Properties predicted by machine learning for real and hypothetical materials

ScGa3P4 (Cm), Mg on Ga's site by ML-r2SCAN with HSE06 band edges (remark: further charges may be stable) → acceptor level (-1/0) above E_v 0.1 eV
barium tetragermanate-type BaSi4O9 (P321), Sn incorporated on the Si sublattice (Sn(Si)) by ML-r2SCAN with HSE06 band edges (remark: further charges may be stable) → acceptor level (-1/0) above E_v 5.4 eV
GaAl7N8 (Cm), Mg incorporated on the Ga sublattice (Mg(Ga)) by ML-r2SCAN with HSE06 band edges (remark: further charges may be stable) → acceptor level (-1/0) above E_v 1.0 eV
Zn5In4Rh6Se6S12 (Fd-3m), Ge incorporated on the Rh sublattice (Ge(Rh)) by ML-HSE06 hybrid DFT (remark: further charges may be stable) → acceptor level (-1/0) above E_v 0.6 eV
CaCO3 (Pnma), O vacancy by ML-r2SCAN with HSE06 band edges (remark: further charges may be stable) → acceptor level (-1/0) above E_v 6.0 eV
BiRhS (P213), N incorporated on the S sublattice (N(S)) by ML-HSE06 hybrid DFT (remark: further charges may be stable) → acceptor level (-1/0) above E_v 0.5 eV
cubic perovskite strontium metasilicate, N incorporated on the O sublattice (N(O)) by ML-r2SCAN with HSE06 band edges (remark: further charges may be stable) → acceptor level (-1/0) above E_v 2.3 eV
Bi3AsTe6 (R3m), Nb incorporated on the Bi sublattice (Nb(Bi)) by ML-r2SCAN with HSE06 band edges (remark: further charges may be stable) → acceptor level (-1/0) above E_v 0.6 eV
beta-ferric oxide, O monovacancy (V(O)) by ML-DD-RSH-CAM (remark: further charges may be stable) → acceptor level (-1/0) above E_v 3.7 eV
CaHfN2 (P4/nmm), Cu on Ca's site by ML-DD-RSH-CAM (remark: further charges may be stable) → acceptor level (-1/0) above E_v 1.2 eV
Cu2B2SeS3 (C2), Se vacancy by ML-DD-RSH-CAM (remark: further charges may be stable) → acceptor level (-1/0) above E_v 1.5 eV
dysprosium oxide (C2/m), Cl incorporated on the O sublattice (Cl(O)) by ML-DD-RSH-CAM (remark: further charges may be stable; 4f levels left out) → acceptor level (-1/0) above E_v 6.3 eV
In3AlAs4 (P-43m), C incorporated on the As sublattice (C(As)) by ML-r2SCAN+rVV10 with HSE06 band edges (remark: further charges may be stable) → acceptor level (-1/0) above E_v 0.0 eV
Na2BaO2 (I4/mmm), O interstitial (O(i)) by ML-HSE06 hybrid DFT (remark: further charges may be stable) → acceptor level (-1/0) above E_v 2.1 eV
Ba2Y(CO3)2F3 (Pbcn), S on F's site by ML-r2SCAN with HSE06 band edges (remark: further charges may be stable) → acceptor level (-1/0) above E_v 2.7 eV
Cu2CdSnSe2S2 (C2), N on Se's site by ML-DD-RSH-CAM (remark: further charges may be stable) → acceptor level (-1/0) above E_v 0.8 eV
Na14Cd2O9 (P-3), Li incorporated on the Cd sublattice (Li(Cd)) by ML-r2SCAN with HSE06 band edges (remark: further charges may be stable) → acceptor level (-1/0) above E_v 1.7 eV
BaHgSe2 (Pmc21), Li incorporated on the Hg sublattice (Li(Hg)) by ML-r2SCAN+rVV10 with HSE06 band edges (remark: further charges may be stable) → acceptor level (-1/0) above E_v 0.3 eV
rhombohedral dysprosium oxyfluoride, Ru incorporated on the O sublattice (Ru(O)) by ML-HSE06 hybrid DFT (remark: further charges may be stable; 4f levels left out) → acceptor level (-1/0) above E_v 3.8 eV
SrZn2(SbO4)2 (P21/c), Sb vacancy by ML-DD-RSH-CAM (remark: further charges may be stable) → acceptor level (-1/0) above E_v 3.6 eV
FeAs4 (C2221), Co incorporated on the As sublattice (Co(As)) by ML-HSE06 hybrid DFT (remark: further charges may be stable) → acceptor level (-1/0) above E_v 0.6 eV
barium tetragermanate (P321), Ga incorporated on the Ge sublattice (Ga(Ge)) by ML-HSE06 hybrid DFT (remark: further charges may be stable) → acceptor level (-1/0) above E_v 1.2 eV
ZnGaAlSe4 (I-4), Ni on Al's site by ML-HSE06 hybrid DFT (remark: further charges may be stable) → acceptor level (-1/0) above E_v 0.7 eV
KNa4NbO5 (P-1), O monovacancy (V(O)) by ML-DD-RSH-CAM (remark: further charges may be stable) → acceptor level (-1/0) above E_v 6.3 eV
PtSiSb (Pbca), H incorporated on the Sb sublattice (H(Sb)) by ML-r2SCAN with HSE06 band edges (remark: further charges may be stable) → acceptor level (-1/0) above E_v 0.2 eV
silver aluminate (R-3m), Mg incorporated on the Al sublattice (Mg(Al)) by ML-r2SCAN with HSE06 band edges (remark: further charges may be stable) → acceptor level (-1/0) above E_v 0.2 eV
GdZnPO (P4/nmm), Gd monovacancy (V(Gd)) by ML-HSE06 hybrid DFT (remark: further charges may be stable) → acceptor level (-1/0) above E_v 0.1 eV
KB3Se5 (P21212), K vacancy by ML-HSE06 hybrid DFT (remark: further charges may be stable) → acceptor level (-1/0) above E_v 0.3 eV
Ba3InSe4Br (I4/mcm), vanadium incorporated on the In sublattice by ML-r2SCAN+rVV10 with HSE06 band edges (remark: further charges may be stable) → acceptor level (-1/0) above E_v 2.4 eV
Ca3SbN (P63/mmc), N antisite on the Sb site (N(Sb)) by ML-HSE06 hybrid DFT (remark: further charges may be stable) → acceptor level (-1/0) above E_v 1.4 eV
indium phosphate (Cmcm), N incorporated on the O sublattice (N(O)) by ML-DD-RSH-CAM (remark: further charges may be stable) → acceptor level (-1/0) above E_v 3.7 eV